Machine-learning estimates for known or invented materials.

With ML-r2SCAN meta-GGA, we obtain for CoTl6Zr3C2O11 (space group R-3m) a bulk modulus of 62 GPa.
Calculations on PdCo4Sc5 (space group P4/mmm) with ML-r2SCAN meta-GGA yield a bulk modulus of 104 GPa.
Calculations on Zr4CdBi2 (space group I4/mcm) with ML-r2SCAN+rVV10 yield a bulk modulus of 91 GPa.
Calculations on MnWB4 (space group Pmma) with ML-r2SCAN meta-GGA yield a bulk modulus of 286 GPa.
With ML-r2SCAN meta-GGA, we obtain for CrAl12Y2NdLa2 (space group I4/mmm) a bulk modulus of 75 GPa.
With ML-r2SCAN meta-GGA, we obtain for Be17Ir2 (space group P63/mmc) a bulk modulus of 157 GPa.
With ML-r2SCAN meta-GGA, we obtain for FeK4Te3 (space group P21/m) a bulk modulus of 16.0 GPa.
Calculations on PdCa3Si3 (space group C2) with ML-r2SCAN meta-GGA yield a bulk modulus of 62 GPa.